To the reader: each result here is what a machine-learned model estimates the named functional would give, not a calculation or measurement. Some random noise has been added.

With the surrogate r2SCAN functional, the interface segregation energy for an interstitial Ta atom in the interfacial region of HfMo2/Si(001) (remark: an idealized interface) works out to -3.63 eV.
For the segregation energy (best interface site versus semiconductor bulk, negative values favour pile-up) for the BaGe6 (relaxed from COD 4341768)/Si(110) interface with the Zr_i defect (remark: an idealized interface), the surrogate r2SCAN value is about -1.4 eV.
For the Cu_i defect at the plane of contact between PdTe and Si(111) (remark: an idealized interface), surrogate r2SCAN gives the dopant segregation energy (best interface site relative to the semiconductor interior, negative if the interface is preferred) as -1.2 eV.
Note on one Te atom in place of a host C atom next to one Sc atom in an interstitial position in C: association energy (energy released on pairing, with all species neutral) with surrogate HSE06 is 2.64 eV.
The relaxed interfacial work of separation that surrogate r2SCAN+rVV10 assigns to Au(111) on rock salt-type BaO(001) with 3.8 atoms of B per square nanometre where the two meet (remark: this method failed a lab check: a work of adhesion's change between two substrates) is 2.4 J/m2.
Result for the Au(001)/rhenium diboride-type ReB2(10-10) interface with S at 1/4 monolayer coverage (remark: this method has passed no lab check, and failed one on pairs that react), surrogate r2SCAN+rVV10 level, work of separation (relaxed, with the impurity staying on whichever surface gives the lower energy): 2.1 J/m2.
The relaxed separation energy per unit area obtained with surrogate r2SCAN+rVV10 for the Ag(111)/B-ended HfB2(0001) (aluminium diboride structure) interface with a sheet density of 6.7e14 C atoms per cm² (remark: this method has passed no lab check, and failed one on pairs that react) is 1.7 J/m2.
Within the surrogate r2SCAN approximation, the interfacial work of separation (both surfaces relaxed, impurity retained by the one that binds it more strongly) for the Cr(110)/SiO2(111) (α-cristobalite structure) stack with 5.7e14 atoms/cm² of H between the layers (remark: not checked against measurements) takes the value 0.9 J/m2.
Entry for the Mo interstitial attached to a vacancy whose nearest neighbours include one In in Ge: surrogate HSE06 trapping energy (energy released when the neutral cluster binds one more neutral interstitial) = 2.7 eV.
